These calculated values have been blurred a little, so none is exact

ferroelectric orthorhombic hafnium(IV) oxide, F-for-O substitution adjacent to a Sc-for-Hf substitution (F$_\text{O}$–Sc$_\text{Hf}$) by approximate HSE06 -> binding energy E$_b$ (positive means attraction) for F$_\text{O}$ (q = +1) + Sc$_\text{Hf}$ (q = 0) -> (F$_\text{O}$–Sc$_\text{Hf}$) (q = +1) 0.48 eV
4H-carborundum, Al-for-Si substitution adjacent to a Mg-for-Si substitution (Al$_\text{Si}$–Mg$_\text{Si}$) by approximate HSE06 -> binding energy E$_b$ (positive means attraction) for neutral defects 0.42 eV